At the ML-r2SCAN level, glassy (ZnO)0.69(HfO2)0.23(SiO2)0.08 (remark: a learned potential made the glass) shows a total dielectric constant (electronic + ionic) of 13.9.

At the ML-r2SCAN level, glassy Mg0.53Si0.32Li0.15O0.451N0.529 (remark: a learned potential made the glass) shows a total dielectric constant (electronic + ionic) of 9.8.

At the ML-r2SCAN level, amorphous Hf77Ge18Si5 oxide (remark: a learned potential made the glass) shows a total dielectric constant (electronic + ionic) of 15.7.

At the ML-r2SCAN level, amorphous Zr44Te41Si15 oxide (remark: a learned potential made the glass) shows a total dielectric constant (electronic + ionic) of 16.0.

According to ML-r2SCAN, glassy Ge44As8Te29Se19 (remark: a learned potential made the glass) has a total dielectric constant (electronic + ionic) of 24.2.

At the ML-r2SCAN level, glassy Si0.57Ba0.27B0.16O0.842N0.538 (remark: a learned potential made the glass) shows a total dielectric constant (electronic + ionic) of 9.0.

According to ML-r2SCAN, glassy Si20Sb39Te6Se35 (remark: a learned potential made the glass) has a total dielectric constant (electronic + ionic) of 17.6.

At the ML-r2SCAN level, amorphous Ga57Ba23B20 oxynitride with 5% N (remark: a learned potential made the glass) shows a total dielectric constant (electronic + ionic) of 10.6.

At the ML-r2SCAN level, glassy (SiO2)0.639(P2O5)0.265(B2O3)0.095 (remark: a learned potential made the glass) shows a total dielectric constant (electronic + ionic) of 4.22.

At the ML-r2SCAN level, melt-quenched amorphous Ni38Ag24W10Ge28 (remark: a learned potential made the glass) shows a total dielectric constant (electronic + ionic) of 18.1.

According to ML-r2SCAN, glassy Hf0.75La0.25O1.434N0.294 (remark: a learned potential made the glass) has a total dielectric constant (electronic + ionic) of 22.3.

According to ML-r2SCAN, glassy (Y2O3)0.504(SiO2)0.496 (remark: a learned potential made the glass) has a total dielectric constant (electronic + ionic) of 13.6.

At the ML-r2SCAN level, glassy Ga7As15Sb19Se59 (remark: a learned potential made the glass) shows a total dielectric constant (electronic + ionic) of 18.8.

At the ML-r2SCAN level, glassy (SnO2)0.577(Ga2O3)0.282(MgO)0.141 (remark: a learned potential made the glass) shows a total dielectric constant (electronic + ionic) of 13.1.

According to ML-r2SCAN, glassy (Ta2O5)0.349(TiO2)0.45(Nb2O5)0.202 (remark: a learned potential made the glass) has a total dielectric constant (electronic + ionic) of 22.8.

According to ML-r2SCAN, amorphous Ge48In29Zr23 oxide (remark: a learned potential made the glass) has a total dielectric constant (electronic + ionic) of 13.0.

According to ML-r2SCAN, amorphous Mg25As75 (remark: a learned potential made the glass) has a total dielectric constant (electronic + ionic) of 14.5.

At the ML-r2SCAN level, glassy (ZnO)0.64(SiO2)0.21(WO3)0.15 (remark: a learned potential made the glass) shows a total dielectric constant (electronic + ionic) of 10.5.

At the ML-r2SCAN level, glassy (In2O3)0.61(Ga2O3)0.25(Al2O3)0.14 (remark: a learned potential made the glass) shows a total dielectric constant (electronic + ionic) of 14.0.

At the ML-r2SCAN level, glassy (SiO2)0.773(B2O3)0.209(Al2O3)0.018 (remark: a learned potential made the glass) shows a total dielectric constant (electronic + ionic) of 3.69.

According to ML-r2SCAN, glassy La0.6Hf0.21Sc0.19O1.354N0.167 (remark: a learned potential made the glass) has a total dielectric constant (electronic + ionic) of 24.5.

According to ML-r2SCAN, amorphous Al55Ti45 oxynitride with 76% N (remark: a learned potential made the glass) has a total dielectric constant (electronic + ionic) of 19.7.

According to ML-r2SCAN, glassy Hf0.52Al0.27Y0.11Sc0.1O1.53N0.15 (remark: a learned potential made the glass) has a total dielectric constant (electronic + ionic) of 17.4.

At the ML-r2SCAN level, glassy (In2O3)0.556(MgO)0.258(WO3)0.129(Al2O3)0.056 (remark: a learned potential made the glass) shows a total dielectric constant (electronic + ionic) of 15.8.